Surrogate-model predictions

Crystal; Method; Remark; Work of separation W_sep [J/m²]
CuBS₂ (103) [I4̄2d] covered by TiSi₂ (010) [Fddd]; estimated r2SCAN+rVV10; this method failed a lab check: work of separation; 1.59
MgI₂ (0001) [P3̄m1] covered by LuVO₄ (100) [I4₁/amd]; estimated r2SCAN+rVV10; -; 0.26
P212121 BaSiO3(001) on R-3m MgB9N(0001); estimated r2SCAN+rVV10; -; 1.26
CaO₂ (001) [I4/mmm] covered by RuSb₂ (101) [Pnnm]; estimated r2SCAN+rVV10; -; 1.55
MgPd (110) [Pm3̄m] covered by ZrNi₃ (101̄0) [P6₃/mmc]; estimated r2SCAN+rVV10; -; 3.17
FePt (101) [P4/mmm] covered by Ti₃AlC (110) [Pm3̄m]; estimated r2SCAN+rVV10; -; 4.14
MgTe₂ (110) [Pa3̄] covered by LuRh₂ (110) [Fd3̄m]; estimated r2SCAN+rVV10; this method failed a lab check: work of separation; 2.43
NdB₆ (111) [Pm3̄m] covered by MoO₂ (101̄) [P2₁/c]; estimated r2SCAN+rVV10; -; 1.77
Ti₃Se₄ (101̄0) [P6₃/m] covered by TiSi (001) [Pnma]; estimated r2SCAN+rVV10; -; 1.66
Sr (001) in contact with anti-rutile-structured Ti₂N (110); estimated r2SCAN+rVV10; this method has passed no lab check, and failed one on pairs that react; 1.54
MnIr (101) [P4/mmm] covered by RuO₂ (110) [P4₂/mnm]; estimated r2SCAN+rVV10; -; 2.98
Ta (110) in contact with thortveitite-structured Y₂Si₂O₇ (110); estimated r2SCAN+rVV10; this method failed a lab check: a work of adhesion's change between two substrates; 1.64
Fe (110) in contact with rutile-structured MgF₂ (110); estimated r2SCAN+rVV10; this method failed a lab check: a work of adhesion's change between two substrates; 0.98
Cmc21 Rb2Se3(010) on F-43m AlP(100); estimated r2SCAN+rVV10; -; 0.79
Pm-3n W(100) on P-3m1 HfTe2(0001); estimated r2SCAN+rVV10; -; 1.66
MoS₂ (0001) [R3m] covered by ZrRh₃ (111) [Pm3̄m]; estimated r2SCAN+rVV10; this method failed a lab check: work of separation; 1.96